Values estimated by a neural network for materials that may not exist (not calculations)

Calculations on ScAuSi3 [I4mm] with ML-PBEsol + SOC yield a ρ(300 K) of 27 μΩ·cm.

With ML-r²SCAN, we obtain for Ru3Lu on amorphous ZrO2 with 4.5 O/nm² between them (remark: a learned potential made the glass) an unrelaxed work of adhesion of 3.9 J/m^2.

Calculations on P4/nmm LaOCl(001) on P63/mmc BaAgP(10-10) with ML-r2SCAN+rVV10 (remark: this method failed a lab check) yield a work of separation per unit area of 0.3 J/m^2.

With ML-r2SCAN+rVV10 with HSE06 band edges, we obtain for tetragonal MgH2(110) covered by rhombohedral CaPtF6(01-12), lattice match 2 a ΔEv (film relative to the substrate) of -2.0 eV.

Calculations on F-43m GaP(110) on I-42m Ag2ZnSnS4(110) with ML-r2SCAN+rVV10 (remark: this method failed a lab check) yield a work of separation per unit area of 1.0 J/m^2.

With ML-r2SCAN with HSE06 band edges, we obtain for substitutional Sb on the S site in CuSCN (copper thiocyanate) [R3m] (remark: further charges may be stable) a (1−/0) thermodynamic transition level above the valence band edge of 1.2 eV.

Calculations on La2Hf3Ta2Ag2O15 [P-1] with ML-HSE06 yield an optical permittivity ε_opt of 4.4.

With ML-r²SCAN, we obtain for a-TiHfNbOx (Ti:Hf:Nb = 55:37:8) (remark: a learned potential made the glass) a static relative permittivity εr of 25.